# Neural-network predictions for possibly hypothetical materials (not first-principles results)

When the In0.5Al0.375Ga0.125As–Al0.5625In0.4375As heterointerface, pseudomorphic on GaAs(001) is calculated with ML-HSE06+SOC (remark: this method failed a lab check), the electron barrier from In0.5Al0.375Ga0.125As into In0.4375Al0.5625As is 0.2 eV.
We ran ML-r²SCAN+rVV10 with HSE06 band edges on the Pd7Se4(110) (P2_12_12)/BaSi2O5(100) (Pnma) contact (remark: this method failed a lab check) and found that its n-type barrier height is 3.5 eV.
When a-NbLaBiAlOx (Nb:La:Bi:Al = 71:15:11:3) is calculated with ML-r²SCAN with HSE06's shift (remark: a learned potential made the glass; this method failed a lab check), the estimated E_Tauc is 4.1 eV.
When C incorporated on the N sublattice in ordered In0.25Al0.75N in P-43m, No. 215 is calculated with ML-r²SCAN with HSE06 band edges (remark: further charges may be stable), the transition level ε(0/−) measured from the VBM is 1.7 eV.
When Ga on Te's site in AgGaTe2 in I-42d is calculated with ML-HSE06 (remark: further charges may be stable), the transition level ε(+/0) measured from the VBM is 0.4 eV.
When KTlNpCl6 in P-31c, No. 163 is calculated with ML-r²SCAN+U+rVV10, the estimated VBM–CBM gap is 2.2 eV.
When amorphous Sb16Ga8Te69Se7 is calculated with ML-r²SCAN+D3 (remark: a learned potential made the glass), the per-atom formation energy is 0.0 eV/atom.
We ran ML-r²SCAN with HSE06 band edges on the 4H-SiC(000-1)/PdAs2 interface (remark: this method failed a lab check) and found that its n-type barrier height is 1.5 eV.
We ran ML-r²SCAN+rVV10 with HSE06 band edges on the TaAs(001) (I4_1md)/CaZrO3(001) (Pnma) contact (remark: this method failed a lab check) and found that its n-type barrier height is 1.0 eV.
We ran ML-r²SCAN+U+rVV10 on the SrNi4O8(0001) surface in R-3m, No. 166 and found that its ionization potential is 2.5 eV.
We ran ML-r²SCAN on Co3Y/a-HfO2 (remark: a learned potential made the glass) and found that its work of adhesion W_ad for rigid separation is 3.1 J/m2.
We ran ML-RPBE on the KGa2Ge(101) surface in P4/nmm, No. 129 and found that its RPBE adsorption energy of O is -0.5 eV.
When the β-Ga1.75In0.25O3–β-Ga1.25Al0.75O3 heterointerface, pseudomorphic on β-Al0.75In0.25GaO3(010) is calculated with an ML model of a dielectric-dependent hybrid+SOC (remark: this method failed a lab check), the hole barrier from β-In0.25Ga1.75O3 into β-Al0.75Ga1.25O3 is -0.1 eV.
We ran ML-r²SCAN+U on the (10-1) surface of CuFeCo4O8 in P-1 and found that its surface energy per unit area is 1.4 J/m2.
We ran ML-r²SCAN+rVV10 with HSE06 band edges on antisite Mo on the Se sublattice in Al2MoSe5 in C2/m, No. 12 (remark: further charges may be stable) and found that its transition level ε(0/−) measured from the VBM is 0.6 eV.
When CsCaNpIBr6 in I4/mcm is calculated with ML-r²SCAN+rVV10, the electron effective mass m* is 16 m_0.